According to ML-r2SCAN+rVV10, RuAl(110) on TiSi(001) (FeB structure) (remark: this method failed a lab check) has an interfacial cleavage energy of 3.8 J/m2.
According to ML-r2SCAN+rVV10, Si-terminated Mo₅Si₃ (110) with a CuZn (110) overlayer (remark: this method failed a lab check) has an interfacial cleavage energy of 2.7 J/m2.
At the ML-r2SCAN+rVV10 level, TaN-terminated Ta₂N (10−11) with a La (111) overlayer (remark: this method failed a lab check) shows an interfacial cleavage energy of 2.7 J/m2.
According to ML-r2SCAN+rVV10, Li(110) on NiSi(210) (MnP structure) (remark: this method failed a lab check) has an interfacial cleavage energy of 2.4 J/m2.
According to ML-r2SCAN+rVV10, Co(0001) on CaO(001) (rock salt structure) (remark: this method failed a lab check) has an interfacial cleavage energy of 1.0 J/m2.
According to ML-r2SCAN+rVV10, Ca(001) on TaN(10−11) (ε-TaN structure) (remark: this method failed a lab check) has an interfacial cleavage energy of 2.2 J/m2.
At the ML-r2SCAN+rVV10 level, V-terminated V₃Si (001) with a Ru (0001) overlayer (remark: this method failed a lab check) shows an interfacial cleavage energy of 5.1 J/m2.
According to ML-r2SCAN+rVV10, Nb₂O₅ (110) with a TiN (001) overlayer (remark: this method failed a lab check) has an interfacial cleavage energy of 1.4 J/m2.
At the ML-r2SCAN+rVV10 level, VN (001) with a Pb (001) overlayer (remark: this method failed a lab check) shows an interfacial cleavage energy of 0.8 J/m2.
At the ML-r2SCAN+rVV10 level, TaN-terminated Ta₂N (11−21) with a Ru (0001) overlayer (remark: this method failed a lab check) shows an interfacial cleavage energy of 5.0 J/m2.
At the ML-r2SCAN+rVV10 level, TiB (101) with an Os (0001) overlayer (remark: this method failed a lab check) shows an interfacial cleavage energy of 4.9 J/m2.
According to ML-r2SCAN+rVV10, Al-terminated Ti₂AlN (0001) with a Ni (001) overlayer (remark: this method failed a lab check) has an interfacial cleavage energy of 4.7 J/m2.
At the ML-r2SCAN+rVV10 level, Al-terminated Ti₂AlC (0001) with an Os (0001) overlayer (remark: this method failed a lab check) shows an interfacial cleavage energy of 4.7 J/m2.
At the ML-r2SCAN+rVV10 level, TiSi-terminated Ti₅Si₃ (10−11) with a Ru (0001) overlayer (remark: this method failed a lab check) shows an interfacial cleavage energy of 4.6 J/m2.
According to ML-r2SCAN+rVV10, CaMoO₄ (001) with a CuZn (110) overlayer (remark: this method failed a lab check) has an interfacial cleavage energy of 0.5 J/m2.
According to ML-r2SCAN+rVV10, BeAl₂O₄ (100) with a Cr (110) overlayer (remark: this method failed a lab check) has an interfacial cleavage energy of 1.9 J/m2.
At the ML-r2SCAN+rVV10 level, Cd(0001) on Sr-ended SrHfO3(010) (orthorhombic perovskite structure) (remark: this method failed a lab check) shows an interfacial cleavage energy of 0.7 J/m2.
At the ML-r2SCAN+rVV10 level, ReB₂ (11−20) with an Ag (001) overlayer (remark: this method failed a lab check) shows an interfacial cleavage energy of 2.8 J/m2.
According to ML-r2SCAN+rVV10, CaTiO₃ (100) with a Pd (111) overlayer (remark: this method failed a lab check) has an interfacial cleavage energy of 1.1 J/m2.
At the ML-r2SCAN+rVV10 level, Ga-terminated Ti₂GaC (0001) with an Au (111) overlayer (remark: this method failed a lab check) shows an interfacial cleavage energy of 2.5 J/m2.
At the ML-r2SCAN+rVV10 level, CuAu(101) on C(0001) (graphite structure) (remark: this method failed a lab check) shows an interfacial cleavage energy of 0.5 J/m2.
At the ML-r2SCAN+rVV10 level, Mo(110) on SrMoO4(112) (scheelite structure) (remark: this method failed a lab check) shows an interfacial cleavage energy of 1.3 J/m2.
At the ML-r2SCAN+rVV10 level, MoSi-terminated Mo₃Si (001) with a Re (0001) overlayer (remark: this method failed a lab check) shows an interfacial cleavage energy of 4.6 J/m2.
At the ML-r2SCAN+rVV10 level, HfC (110) with a Pt (111) overlayer (remark: this method failed a lab check) shows an interfacial cleavage energy of 5.0 J/m2.